Estimated by a model fitted to DFT

Calculations on the As_Se-C_i associate in 2H-WSe2 with ML-HSE06 yield a complex binding energy (positive if bound) for EF = Ev + Eg/2 of 1.5 eV.